Estimates, from a fitted model

Columns: ML-estimated thermal conductivity [W m⁻¹ K⁻¹]; ML-estimated volume per atom [Å³]
CuCo0.55Sn1.45S4 = 1.00 19.72
Ag2MnGeS4 = 0.64 22.0
LiGaS1.9Te0.1 = 5.2 20.4
Ba0.8Sr0.2F2 = 3.14 18.88
Ba2B5BrO9 = 2.22 13.35
europium hafnate = 2.76 13.28
Cr6MnS2 = 5.00 12.88
CeSb3 [Im-3] = 9.2 28.2
PrSbSe2O = 1.44 23.2
PdV2S4Se2 = 5.4 18.71
LiCaF3 = 3.76 11.06
Cd0.31Hg0.69Te = 0.98 33.8
ZnPdF4 = 2.94 12.67
Na3GaSe3 = 1.17 25.5
ZrRuSb = 9.3 19.63
Nb3ZnSe3Br2Cl9 = 0.81 26.8
LiLaSe2O6 = 1.67 14.56
Sc3Co3Sb4 [I-43d] = 3.28 18.44
tin carbide = 161 15.80
YbSn2Bi2 = 14.3 29.3
Hf3SiWO11 = 2.90 11.76
ScNi0.5Pt0.5Sb = 5.1 19.73
Hf2Si2SnC = 25.3 16.40
CoPtPb = 9.1 16.63